Estimated by a model fitted to DFT

4H-SiC, substitutional Ag on the Si sublattice next to P substituting for C
functional: estimated HSE06
remark: shallow levels aren't counted
transition level below conduction band (0/-1): 1.91 eV

Ga2O3, Na_Ga-V_Ga pair in charge state -5, β-phase
functional: surrogate r2SCAN
migration barrier: 1.91 eV

α-Al2O3 (R-3c), Ca_Al-Mn_i pair
functional: estimated HSE06
binding energy associated with Ca_Al(-1) + Mn_i(+2) → Ca_Al–Mn_i(+1): 1.17 eV

monoclinic HfO2, Nb on Hf's site next to Re on Hf's site
functional: ML-HSE06
remark: shallow levels aren't counted
charge transition level (0/-1) below the conduction band minimum: 1.21 eV